Properties predicted by machine learning (not first-principles results)

[ML-r2SCAN+U] Ni2AlAsS6 (space group R3): Debye temperature = 450 K
[ML-DFT-r2SCAN] Ba2Ca2Ti5AlGa3 (space group P-3): Debye temperature = 266 K
[ML-DFT-r2SCAN] Li11V4SiO18 (space group P21/c): Debye temperature = 561 K
[ML-DFT-r2SCAN] Bi11NiF36 (space group C2): Debye temperature = 259 K
[ML-DFT-r2SCAN] Zr3CPt (space group Cmcm): Debye temperature = 379 K
[ML-r2SCAN+U] CFeO2 (space group P4/mmm): Debye temperature = 518 K
[ML-DFT-r2SCAN] Zr6PdAu5 (space group C2/m): Debye temperature = 236 K
[ML-DFT-r2SCAN] NYRhGe (space group Amm2): Debye temperature = 395 K
[ML-DFT-r2SCAN] Sc4AlCN2 (space group P63/mmc): Debye temperature = 697 K
[ML-DFT-r2SCAN] Zr2Fe4GeSi (space group P4/mmm): Debye temperature = 478 K
[ML-DFT-r2SCAN] SrPd8Bi3 (space group R3m): Debye temperature = 182 K
[ML-DFT-r2SCAN] ZnCrTe4 (space group C2/m): Debye temperature = 166 K
[ML-r2SCAN+U] Sr2NiTiO6 (space group Fm-3m): Debye temperature = 674 K
[ML-DFT-r2SCAN] CaAg4Te2Pd8 (space group P21/m): Debye temperature = 211 K
[ML-DFT-r2SCAN] Sc6Ni3Ge4Pt8 (space group C2): Debye temperature = 315 K
[ML-r2SCAN+rVV10] Ga6SnSe10 (space group C2/m): Debye temperature = 201 K